Al0.4375Ga0.5625Sb/In0.375Al0.625As0.6875Sb0.3125 heterojunction, (001) orientation, at the in-plane lattice constant of GaAs by ML-HSE06 with spin–orbit coupling (remark: this method failed a lab check) → conduction band offset (In0.375Al0.625As0.6875Sb0.3125 relative to Al0.4375Ga0.5625Sb) 0.06 eV
amorphous Li10Si5Te85 by ML-r²SCAN+D3 (remark: a learned potential made the glass) → formation energy per atom -0.03 eV per atom